compound; symmetry; case; functional; result
Nb4TiHfO8B4; No. 4; (20-1) facet; ML-DFT-r2SCAN; surface energy 1.59 J/m²
Ti2MnNiLi2O8; No. 2; -; ML-r²SCAN+U+rVV10; bulk modulus 130 GPa
BaSi2DySe4; C2221; temperature: 300; ML-r²SCAN+rVV10; mean lattice thermal conductivity with one isotope of each element at 300 K by the Boltzmann equation in r2SCAN 1.01 W/(m K)
Al2Ag; I4/mcm; (112) surface; ML-DFT-r2SCAN; work function 4.20 eV